## amorphous Ga19Sb7Te74
ML-r2SCAN with HSE06's shift results
remark: a learned potential made the glass; this method failed a lab check
predicted optical band gap Eg from the Tauc plot: 0.67 eV

## Sc6V11As3Se10S9 (C2/m, no. 12)
ML-r2SCAN results
predicted band gap: 0.04 eV